Within ML-r2SCAN, amorphous Zr₂₇.₃Sr₄.₆Bi₃.₅O₆₄.₅ (remark: a learned potential made the glass) is found to have a static dielectric constant ε_0 of 22.6.